Estimated by a model fitted to DFT

crystal; theory; remark; work of separation [J/m²]
P312 SrGeTeO6(0001) on R-3 ZnGeO3(0001); estimated r²SCAN+rVV10; -; 1.06
rhombohedral Bi2Te2Se(0001)/tetragonal OsAl2(001) junction; estimated r²SCAN+rVV10; -; 0.81
Im-3m V(111) on Fm-3m Al(111); estimated r²SCAN+rVV10; -; 3.88
orthorhombic Ir2Si(100)/monoclinic TaON(111) junction; estimated r²SCAN+rVV10; this method failed a lab check: work of separation; 2.01